compound  method  remark  ideal work of separation [J/m^2]
Nb (110)/CrB-structured VB (101) interface  ML-r2SCAN+rVV10  this method failed a lab check  4.76
RuAl (110)/molybdenum disilicide-structured WSi$_{2}$ (110) interface  ML-r2SCAN+rVV10  this method failed a lab check  4.47
Zn(0001) on KTaO3(110) (cubic perovskite structure)  ML-r2SCAN+rVV10  this method failed a lab check  0.53
Au (111)/rock salt-structured VC (001) interface  ML-r2SCAN+rVV10  this method failed a lab check  1.66
Mo (110)/SiC (10$\bar{1}$0) (4H type) interface  ML-r2SCAN+rVV10  this method failed a lab check  4.08
Ni (111)/V-ended cubic perovskite-structured SrVO$_{3}$ (001) interface  ML-r2SCAN+rVV10  this method failed a lab check  1.91
Mo (110)/B-ended aluminium diboride-structured NbB$_{2}$ (0001) interface  ML-r2SCAN+rVV10  this method failed a lab check  5.53
Cu$_{3}$Au (111)/bixbyite-structured Sc$_{2}$O$_{3}$ (110) interface  ML-r2SCAN+rVV10  this method failed a lab check  1.02
CuZn(110) on MoSi-ended Mo5Si3(110) (W5Si3 structure)  ML-r2SCAN+rVV10  this method failed a lab check  3.38
Zn (0001)/HfO$_{2}$ (001) (baddeleyite type) interface  ML-r2SCAN+rVV10  this method failed a lab check  0.64
Sb (0001)/Ti-ended 211 MAX-structured Ti$_{2}$GaC (0001) interface  ML-r2SCAN+rVV10  this method failed a lab check  2.19
Rh (111)/Ti-ended 211 MAX-structured Ti$_{2}$AlN (0001) interface  ML-r2SCAN+rVV10  this method failed a lab check  6.41